At the ML-r2SCAN level, Li4Zn8AgPPdAu in P-1 shows a B<sub>0</sub> of 77 GPa.
According to ML-r²SCAN+U, Ag<sub>2</sub>Mn<sub>3</sub>Rh<sub>2</sub>O<sub>10</sub> in I4<sub>1</sub> has a B<sub>0</sub> of 142 GPa.
According to ML-r2SCAN, Al<sub>4</sub>Hg<sub>3</sub>Sn in I4/mmm has a B<sub>0</sub> of 66 GPa.
According to ML-r2SCAN, TaCoRh2 in P4/mmm has a B<sub>0</sub> of 250 GPa.